ML-r2SCANh predicts that BaNbO2N in C2/m has an electronic contribution to the dielectric constant of 5.14.

ML-GW (G0W0@r2SCAN) predicts that O4 W1 Y1 in I4122 has an estimated band-gap energy of 1.70 eV.

ML-r2SCAN+rVV10 with HSE06 band edges gives I4/m Nb4N5(001) on Pm-3m CsPbF3(110) (remark: this method failed a lab check) an n-SBH of 0.54 eV.

ML-DFT-r2SCAN predicts that TiC on ZnO(000-1) has a specific interface energy γi of -3.49 J/m^2.

ML-DFT-r2SCAN gives Ga4 Rh2 Sr3 in C2/m an estimated band-gap energy of 0.00 eV.

ML-r2SCAN+rVV10 predicts that Ta-Hf-Al-O glass (cation ratio Ta:Hf:Al = 77:17:6) (remark: a learned potential made the glass) has a modulus of elasticity of 99 GPa.

ML-r2SCAN+rVV10 gives Ge1 Rb2 S4 Zn1 in Fddd a modulus of rigidity of 9.6 GPa.

an ML model of a learned potential gives amorphous Ti55Se45 oxynitride with 34% N a mass density (ρ) of 4.33 g/cc.

ML-RPBE predicts that C9 In2 Mo6 Sc4 Ta6 (001) in C2/m has a RPBE-calculated hydrogen adsorption energy ΔE_H* of -0.12 eV.

ML-r2SCAN+rVV10 with HSE06 band edges predicts that a TaN(10-11) (P-62m) contact to rhombohedral RbNdO2(10-14), fit 3 (remark: this method failed a lab check; 4f levels left out) has an n-SBH of 1.21 eV.

an ML model of the study of adsorption in HSE06 (starting from r2SCAN's structures) gives Al2 Ho1 Si2 (01-11) in P-3m1 a hybrid-DFT (HSE06) adsorption energy for *H of -0.56 eV.

ML-r2SCAN+rVV10 predicts that amorphous Ge44Te28Se28 (remark: a learned potential made the glass) has a mass density (ρ) of 5.08 g/cc.

ML-r2SCAN+rVV10 gives H2 O4 Pu1 in Cmce (temperature: 300 K) an isotopically pure lattice thermal conductivity of 7.2 W m-1 K-1.

ML-DFT-r2SCAN predicts that cryolite-type sodium hexafluoroferrate has a r2SCAN-calculated ε_inf of 2.13.

ML-r2SCAN+rVV10 gives Ga-Te-Se-Sb glass (31 at.% Te, 16 at.% Se and 13 at.% Sb, balance Ga) (remark: a learned potential made the glass) a modulus of elasticity of 36.5 GPa.

ML-r2SCAN with HSE06 band edges predicts that ScRh on 3C-SiC(001) (remark: this method failed a lab check) has an n-SBH of 0.45 eV.

ML-r2SCAN+rVV10 predicts that cubic NaCl(100) deposited on cubic V3Ge(110), fit 4 (remark: this method failed a lab check) has a work of separation of 0.90 J/m^2.

ML-HSE06 + spin-orbit coupling gives the interface of InxAl1−xN (x = 0.3125) with In0.0625Al0.6875Ga0.25N (substrate: In0.125Ga0.875N(0001)) (remark: this method failed a lab check) a valence band lineup (first layer measured from the second layer) of 0.21 eV.

ML-DFT-r2SCAN predicts that a crystalline CdAl gate on a-ZrO2 (remark: a learned potential made the glass; this method failed a lab check) has a WF_eff of 3.59 eV.

ML-r2SCAN+U predicts that the Ta–Co exchange defect in Co1 O6 Ta1 W1 in P42nm (charge: 0) has an E_f (close antisite pair) of 0.92 eV.

ML-r2SCAN+rVV10 predicts that HfYAlON glass (24.1 at.% Hf, 10.5 at.% Y, 4.3 at.% Al, 42.8 at.% O and 18.3 at.% N) (remark: a learned potential made the glass) has a mass density (ρ) of 7.96 g/cc.

ML-DFT-r2SCAN predicts that C1 In4 P1 Se2 in P2/m has a compression modulus of 74 GPa.

ML-r2SCAN+rVV10 with HSE06 band edges predicts that the point defect Pr_Ga in As2 Ga1 In1 in P-4m2 (at the chemical potential limit most favorable to the defect) (remark: further charges may be stable) has a defect formation energy at mid-gap of 2.13 eV.

an ML model of a dielectric-dependent hybrid + spin-orbit coupling gives the interface of BiScO3 with YInO3 (substrate: SrHfO3(001)) (remark: this method failed a lab check) a valence band lineup (first layer measured from the second layer) of 0.61 eV.

ML-DFT-HSE06 gives the point defect Mg_Y in N3 W1 Y1 in C2/c (remark: further charges may be stable) an acceptor level (0/-1) above Ev of 0.35 eV.

ML-r2SCAN with HSE06 band edges predicts that the point defect Rh_Sn in Ga4 O7 Sn1 in Pmn21 (remark: further charges may be stable) has an acceptor level (0/-1) above Ev of 2.94 eV.

ML-r2SCAN+rVV10 predicts that As2 Se1 Sn2 Te5 (0001) in R3m has a specific surface energy of 0.19 J/m^2.

ML-r2SCAN with HSE06 band edges gives the point defect Ag_Bi in Ag5 Bi5 S4 Se6 in Cm (remark: further charges may be stable) an acceptor level (0/-1) above Ev of 0.00 eV.

ML-DFT-r2SCAN gives Fr3Ga6CoS12 in R3 a formation enthalpy of -0.97 eV/atom.

ML-HSE06 + spin-orbit coupling gives the interface of Si with Si (substrate: Si(001)) (remark: this method failed a lab check) a valence band lineup (first layer measured from the second layer) of 0.00 eV.

ML-r2SCAN+rVV10 gives monolayer BiOCl on ZrTe2 a work of separation without relaxation of 0.21 J/m^2.

ML-r2SCAN+rVV10 gives the (11-20) surface of GdSbTe3 in R3m an ionization potential of 4.89 eV.